tetragonal VRh4Zn2Al (No. 123) was studied in ML-DFT (r2SCAN), where its resistivity at 300 K equals 17.5 μΩ cm.

KV3O8 (P21/m) was studied in ML-DFT (r2SCAN), where its static permittivity equals 16.8.